Calculated results with some random noise added

Within approximate HSE06, the 1NN complex of F substituting for O with one F atom in place of a host O atom in wurtzite BeO (space group P63mc) (remark: F_O–F_O(-3) may not be converged) is found to have a E(-2/-3) − E_VBM of 8.56 eV.
Interstitial Li immediately neighbouring N occupying one O site in monoclinic HfO2 (space group P21/c) was studied in approximate HSE06, where its +2/0 charge-state transition energy above the VBM equals 1.43 eV.
The first-neighbour pair formed by N substituting for O and the H_i defect in bixbyite In2O3 (space group Ia-3) was studied in approximate HSE06 (remark: N_O–H_i(+4) may not be converged), where its +4/+3 level relative to the VBM equals 1.35 eV.
Within approximate HSE06, O substituting for C next to a S atom occupying a C site in 4H-SiC (space group P63mc) is found to have a transition level above valence band (+2/+1) of 3.08 eV.
Within approximate HSE06, the nearest-neighbour configuration of Ga occupying one Si site and N at a site normally held by O in quartz (SiO2) (space group P3221) is found to have a location of ε(-1/-2) above the valence band edge of 5.13 eV.
Within approximate HSE06, Pd substituting for Si in Si-I is found to have a position of the +2/+1 level above the VBM of 0 eV.
One Sb atom in place of a host Sn atom and a vacancy on the Sn sublattice on neighbouring sites in rutile SnO2 was studied in approximate HSE06 (remark: Sb_Sn–v_Sn(+1) can rearrange into a lower defect; the host may rearrange around Sb_Sn–v_Sn(+1); the host may rearrange around Sb_Sn–v_Sn(0); Sb_Sn–v_Sn can rearrange into a lower defect), where its +1/0 ionization level above the VBM equals 1.61 eV.
Within approximate HSE06, S on P's site next to S on P's site in zinc-blende GaP (remark: the host may rearrange around S_P–S_P(0)) is found to have a transition level above valence band (+2/0) of 1.82 eV.
One P atom in place of a host Te atom next to one H atom in an interstitial position in sphalerite ZnTe was studied in approximate HSE06, where its energy of the 0/-2 transition above the valence band top equals 2.13 eV.
The Mg_Al-V_Al pair in wurtzite AlN (space group P63mc) was studied in approximate HSE06 (remark: Mg_Al–v_Al can rearrange into a lower defect), where its ε(0/-1) referenced to the valence band edge equals 2.1 eV.
Within approximate HSE06, a complex of iron at a gallium site and sulfur replacing an oxygen atom in monoclinic Ga2O3 is found to have a E(0/-1) − E_VBM of 3.51 eV.
Within approximate HSE06, a nitrogen atom occupying an oxygen site in hexagonal La2O3 (space group P-3m1) (remark: N_O(+4) may not be converged; the host may rearrange around N_O(+2)) is found to have a +4/+2 level relative to the VBM of 1.53 eV.
Within approximate HSE06, O substituting for N next to Sn at a Ga site in wurtzite GaN is found to have a ε(+2/0) referenced to the valence band edge of 2.57 eV.
Be on In's site next to Be on In's site in zinc-blende InP was studied in approximate HSE06 (remark: the host may rearrange around Be_In–Be_In(0)), where its transition level above valence band (0/-2) equals -0.01 eV.
Within approximate HSE06, Al on Y's site next to Hf on Y's site in bixbyite Y2O3 is found to have a transition level above valence band (+2/+1) of 0.32 eV.
Within approximate HSE06, Al on the Zr sublattice and N on the O sublattice side by side in monoclinic ZrO2 is found to have a ε(+3/+2) above the valence band maximum of 1.57 eV.